Surrogate-model predictions

crystal & method & remark & work of separation [J/m²] \\
\hline
PdCu3(111) covered by Mg(0001) & estimated r2SCAN+rVV10 & - & 2.61 \\
Sb2Se3(101) covered by Sr2NBr(10-14) & estimated r2SCAN+rVV10 & - & 0.76 \\
RuB2(001) covered by SrHg(110) & estimated r2SCAN+rVV10 & - & 2.25 \\
I41md NbAs(101) on P4/nmm PrOI(001) & estimated r2SCAN+rVV10 & this method failed a lab check: work of separation & 0.29 \\
YOF(0001) covered by Pt3Ge2(100) & estimated r2SCAN+rVV10 & this method failed a lab check: work of separation & 0.45 \\
NdPdBi(100) covered by Ba2ZnAs2(010) & estimated r2SCAN+rVV10 & - & 1.18 \\
Hf2Si(211) covered by Cu(111) & estimated r2SCAN+rVV10 & - & 3.48 \\
MnF2(100) covered by Nb2Se(100) & estimated r2SCAN+rVV10 & this method failed a lab check: work of separation & 1.11 \\